Estimated by a model fitted to DFT

We ran ML-estimated r2SCAN+rVV10 on P-3m1 TiSe2(0001) on 6H SiC(0001)A (remark: this method failed a lab check: work of separation) and found that its work of separation is 1.08 J/m².